Predictions of a model fitted to DFT for materials that may not exist (not first-principles results):

[ML-r2SCAN+rVV10] amorphous Al0.51Zr0.33La0.16O1.665 (remark: a learned potential made the glass): ρ = 4.63 g cm⁻³